Estimated by a model fitted to DFT

We ran ML-predicted r2SCAN on the Ba–vacancy pair moving on the Si sublattice in SiC (F-43m, no. 216) (3C, doubly negative) and found that its migration barrier is 4.15 eV.
When Mn on Al's site next to interstitial Li in wurtzite AlN (P63mc) is calculated with ML-predicted HSE06 (remark: shallow levels aren't counted), the transition level above valence band (+2/+1) is 0.7 eV.
We ran ML-HSE06 on Te on Ge's site next to a vacancy of Ge in diamond-cubic Ge (Fd-3m) and found that its binding energy (positive if they attract) (Te_Ge(+2) + v_Ge(-2) → Te_Ge–v_Ge(0)) is 2.06 eV.
When Mn_i–Be_i in monoclinic ZrO2 is calculated with estimated HSE06, the binding energy (positive if they attract) (Fermi level at the host's own trapped hole's level) is -1.07 eV.